Machine-learning estimates, not calculations

At the ML-predicted r2SCAN+rVV10 level, the interface between NiAl (110) and V-terminated cubic perovskite-structured SrVO3 (001) (remark: this method has passed no lab check, and failed one on pairs that react) shows an ideal work of separation (W_sep) of 1.5 J/m^2. At the ML-predicted r2SCAN+rVV10 level, NiAl(110) on PdSi(111) (MnP structure) (remark: this method has passed no lab check, and failed one on pairs that react) shows an ideal work of separation (W_sep) of 2.5 J/m^2. At the ML-predicted r2SCAN+rVV10 level, a monoclinic Al2O3 (100)/cubic KH (110) stack shows a separation work of 0.9 J/m^2. At the ML-predicted r2SCAN+rVV10 level, an orthorhombic ZrSi (010)/SiO2 (001) [P4_12_12] stack (remark: this method failed a lab check: work of separation) shows a separation work of 1.4 J/m^2. At the ML-predicted r2SCAN+rVV10 level, a tetragonal YSi2 (103)/hexagonal VP (10-10) stack shows a separation work of 1.7 J/m^2. According to ML-predicted r2SCAN+rVV10, a cubic TiC (100)/hexagonal LaCu2 (10-11) stack has a separation work of 2.2 J/m^2. At the ML-predicted r2SCAN+rVV10 level, Ibam SiSe2(100) on P42/mnm MgF2(100) shows a separation work of 0.2 J/m^2. According to ML-predicted r2SCAN+rVV10, a monoclinic Ir4Si5 (001)/tetragonal YB4 (100) stack has a separation work of 2.9 J/m^2.